Estimates for ideal, clean interfaces

According to ML-estimated r2SCAN+rVV10, the Al3Sc(111)–polar orthorhombic hafnia-structured HfO2(110) interface (remark: this method failed a lab check: a work of adhesion's change between two substrates) has a work of separation of 1.5 J/m².
At the ML-estimated r2SCAN+rVV10 level, a hexagonal Hf(10-10)/cubic FeCo(110) stack shows a work of separation of 4.2 J/m².
At the ML-estimated r2SCAN+rVV10 level, an orthorhombic ZrSi(001)/orthorhombic Ca2Ga2O5(010) stack (remark: this method failed a lab check: work of separation) shows a work of separation of 2.2 J/m².
According to ML-estimated r2SCAN+rVV10, a bcc Mo(110)/orthorhombic Cs2Se3(010) stack (remark: this method failed a lab check: work of separation) has a work of separation of 1.6 J/m².
At the ML-estimated r2SCAN+rVV10 level, P42/mnm SnO2(110) on I4/mmm Ba4As2O(110) shows a work of separation of 1.2 J/m².
At the ML-estimated r2SCAN+rVV10 level, the Zr(0001)–LaScO3(010) interface (remark: this method failed a lab check: a work of adhesion's change between two substrates) shows a work of separation of 2.2 J/m².
At the ML-estimated r2SCAN+rVV10 level, a monoclinic CoGe(100)/rhombohedral AlF3(01-12) stack (remark: this method failed a lab check: work of separation) shows a work of separation of 0.4 J/m².
According to ML-estimated r2SCAN+rVV10, a tetragonal NbAs(001)/orthorhombic IrGe(011) stack has a work of separation of 4.1 J/m².